Estimated by a model fitted to DFT

crystal & functional & remark & work of separation per unit area [J m-2] \\
\hline
tetragonal BaSe$_3$ (100) on a cubic Mg$_2$Sn (111) substrate & surrogate r2SCAN+rVV10 & - & 1.2 \\
CsCl-type HoHg (111) on a hexagonal NbSe$_2$ (0001) substrate & surrogate r2SCAN+rVV10 & - & 2.3 \\
Fm-3m Co(110) on R-3c Ga2O3(01-12) & surrogate r2SCAN+rVV10 & this method failed a lab check: work of separation & 1.8 \\
cubic V$_3$Sb (110) on a monoclinic ZrS$_3$ (001) substrate & surrogate r2SCAN+rVV10 & this method failed a lab check: work of separation & 4.3 \\